{"compound": "61TiO2–29.9Nb2O5–9.1WO3 glass (mol%)", "method": "ML-r2SCAN with HSE06's shift", "remark": "a learned potential made the glass; this method failed a lab check", "estimated Tauc band gap [eV]": 4.03}
{"compound": "amorphous Al75Ba25 oxynitride with 6% N", "method": "ML-r2SCAN with HSE06's shift", "remark": "a learned potential made the glass; this method failed a lab check", "estimated Tauc band gap [eV]": 5.01}